Crystal	Method	Unrelaxed work of adhesion [J/m²]
monolayer Bi2Se3 on NiSi2(110)	ML-r2SCAN+rVV10	0.42
1L-Bi2Se3 on a Sc(0001) electrode	ML-r2SCAN+rVV10	5.70
1L-SnO on a Sb(01-12) electrode	ML-r2SCAN+rVV10	0.30
1L-MoTe2 on a Tl(0001) electrode	ML-r2SCAN+rVV10	0.48
1L-SnS on a RuO2(110) electrode	ML-r2SCAN+rVV10	1.90
1L-Bi2Se3 on a NiAl(110) electrode	ML-r2SCAN+rVV10	1.56
1L-WSe2 on a ZrSiS electrode	ML-r2SCAN+rVV10	0.31
1L-WSSe (S side down) on a Zn(10-10) electrode	ML-r2SCAN+rVV10	0.42
monolayer MoS2 on Cu(100)	ML-r2SCAN+rVV10	1.12
1L-SnSe2 on an AuIn2(111) electrode	ML-r2SCAN+rVV10	0.83
monolayer SnS on TaN(100)	ML-r2SCAN+rVV10	2.64
1L-GeS on a Pt(110) electrode	ML-r2SCAN+rVV10	3.66
1L-GeS on a NiSi2(111) electrode	ML-r2SCAN+rVV10	1.08
1L-MoSi2N4 on a Pt(111) electrode	ML-r2SCAN+rVV10	0.55
1L-h-BN on a Pd(100) electrode	ML-r2SCAN+rVV10	0.62
1L-SnO on a Sb(0001) electrode	ML-r2SCAN+rVV10	0.24